Approximate values from a learned model for materials that may not exist:

Calculations on tetragonal LiCuBe<sub>6</sub>Al in I4<sub>1</sub>md, #109 with ML-r²SCAN yield an elastic anisotropy index Aᵁ of 0.267.
Calculations on La2AgN in Cmcm with ML-r²SCAN yield an elastic anisotropy index Aᵁ of 0.42.
With ML-r²SCAN, we obtain for La2Au3GaAl4 in P-4m2 an elastic anisotropy index Aᵁ of 0.285.
With ML-r²SCAN, we obtain for YPt2Al2 in I4/mmm an elastic anisotropy index Aᵁ of 1.10.
With ML-r²SCAN+U, we obtain for cubic LuNi<sub>7</sub>O<sub>8</sub> in F-43m, #216 an elastic anisotropy index Aᵁ of 0.52.
Calculations on monoclinic Y<sub>2</sub>Co<sub>2</sub>Sn in C2/c, #15 with ML-r²SCAN yield an elastic anisotropy index Aᵁ of 0.219.
Calculations on Ca2AuAl6Ge4 in R-3m with ML-r²SCAN yield an elastic anisotropy index Aᵁ of 0.31.
With ML-r²SCAN+U, we obtain for rhombohedral SrCo(CO<sub>3</sub>)<sub>2</sub> in R-3, #148 an elastic anisotropy index Aᵁ of 2.50.
Calculations on BaYMnIr2O10 in R3 with ML-r²SCAN yield an elastic anisotropy index Aᵁ of 1.04.
With ML-r²SCAN, we obtain for trigonal Bi<sub>2</sub>Al<sub>2</sub>Te<sub>5</sub> in P-3m1, #164 an elastic anisotropy index Aᵁ of 1.34.
With ML-r²SCAN+rVV10, we obtain for monoclinic La<sub>4</sub>BiSbAs<sub>2</sub> in P2/m, #10 an elastic anisotropy index Aᵁ of 1.11.
Calculations on W3Ni3C in Fd-3m with ML-r²SCAN yield an elastic anisotropy index Aᵁ of 0.029.
Calculations on hexagonal Ba<sub>2</sub>CuAuAs<sub>2</sub> in P-6m2, #187 with ML-r²SCAN+rVV10 yield an elastic anisotropy index Aᵁ of 0.136.
Calculations on cubic CaLa<sub>6</sub>S<sub>8</sub> in Fm-3m, #225 with ML-r²SCAN yield an elastic anisotropy index Aᵁ of 1.51.
With ML-r²SCAN, we obtain for hexagonal AgCd<sub>3</sub> in P-6m2, #187 an elastic anisotropy index Aᵁ of 0.38.
Calculations on tetragonal TaRhPZn in I-4m2, #119 with ML-r²SCAN yield an elastic anisotropy index Aᵁ of 1.33.